Estimates, from a fitted model

Yes — the room-temperature ML-estimated band gap of Ge0.98Ti0.02O2 (space group P42/mnm) is 4.67 eV.
The room-temperature ML-estimated band gap of CsCdSbSe3 is 1.9 eV.